Q: What does ML-r2SCAN give for a film of crystalline OsRu on a-Al₂O₃, interfacial oxygen 4.5 nm⁻² (remark: a learned potential made the glass)?
A: The unrelaxed W_sep is 1.41 J m-2.

Task: estimate the ML-r2SCAN result for a film of Au₃Bi on a-ZrO₂ (remark: a learned potential made the glass).
Answer: unrelaxed W_sep 0.45 J m-2

Q: What does ML-r2SCAN give for a film of GaCo on a-HfO₂ (remark: a learned potential made the glass)?
A: The unrelaxed W_sep is 1.02 J m-2.

Task: estimate the ML-r2SCAN result for a film of Mo on a-HfSiO₄, interfacial oxygen 2 nm⁻² (remark: a learned potential made the glass).
Answer: unrelaxed W_sep 1.55 J m-2

Task: estimate the ML-r2SCAN result for a film of crystalline Hf₃WN₄ on a-HfO₂ (remark: a learned potential made the glass).
Answer: unrelaxed W_sep 1.41 J m-2

Q: What does ML-r2SCAN give for largely disordered La on amorphous ZrO2 (remark: a learned potential made the glass)?
A: The unrelaxed W_sep is 4.24 J m-2.

Task: estimate the ML-r2SCAN result for crystalline IrNi on amorphous ZrO2 (remark: a learned potential made the glass).
Answer: unrelaxed W_sep 1.62 J m-2

Q: What does ML-r2SCAN give for a film of crystalline MoAlC₂ on a-ZrO₂, interfacial oxygen 4.5 nm⁻² (remark: a learned potential made the glass)?
A: The unrelaxed W_sep is 3.61 J m-2.